# ML estimates for materials that may not exist (not first-principles results)

Calculations on P4/nmm SmSF(001) on C2/m Al2O3(100) with ML-r²SCAN+rVV10 yield a minimum distance across the interface d_min of 2.81 angstrom.
With ML-DFT-r2SCAN, we obtain for La9Ga6PdO26 [R-3, rhombohedral] an electron Fröhlich parameter α_e of 4.1.
Calculations on Mo3Mn2Au [P4/mmm, tetragonal] with ML-DFT-r2SCAN yield a 450 nm reflectance of 57.1 %.
With ML-DFT-r2SCAN, we obtain for VRh5 [P-43m] a solar absorptance of an opaque sample of 21.9 %.
With ML-r²SCAN+rVV10, we obtain for K2NaCeSe4 [P2/m, monoclinic] a predicted smallest valence-to-conduction band separation at the same k-point of 0.79 eV.
With ML-DFT-r2SCAN, we obtain for Tl6In10Ag3F39 [Cmce] an IR intensity of the most intense mode of 1166 km/mol.
With ML-DFT-r2SCAN, we obtain for FePd6O [P4/mmm] a universal elastic anisotropy (A_U) of 0.92.
With ML-r²SCAN shifted to the HSE06 gap, we obtain for Na2Ca2LaFeMoO8 [P-1, triclinic] a birefringence Δn at 589 nm of 0.44.
Calculations on Pnma BaI2(101) on P-31m Ta2N(11-2-1) with ML-r²SCAN+rVV10 yield a minimum distance across the interface d_min of 2.81 angstrom.
Calculations on Ba2Mg7V2TeO14 [P-1] with ML-DFT-r2SCAN yield a transverse speed of sound of 3.43 km s⁻¹.
Calculations on interstitial O in BaAl2O(LuO3)2 [R32, rhombohedral] with ML-r²SCAN with HSE06 band edges (remark: further charges may be stable) yield a (−/0) level's depth below the conduction band minimum of 3.14 eV.
Calculations on CaSb2F12 [C2, monoclinic] (at a temperature of 300 K) with ML-r²SCAN+rVV10 yield a phononic thermal diffusivity of 0.321 mm²/s.